Surrogate-model predictions

ML-HSE06 run on 4H-SiC, one Se atom in place of a host Si atom as a nearest neighbour of Ge substituting for Si finished: complex binding energy, Ge_Si(0) + Se_Si(0) → Ge_Si–Se_Si(0) = 0 eV
estimated HSE06 run on orthorhombic Si2N2O, one Se atom in place of a host O atom adjacent to Ni at an interstitial site finished: charge-conserving binding energy for Se_O(0) + Ni_i(-1) → Se_O–Ni_i(-1) = 0.81 eV